Rough figures, taken from calculations and perturbed at random

When V_O-mediated S_O diffusion in zircon-type ZrSiO4 in I4_1/amd (q = 0) is calculated with approximate DFT (r2SCAN) (remark: At the highest saddle the closed shell isn't the lowest electronic state), the migration barrier (in all three dimensions) is 3.94 eV.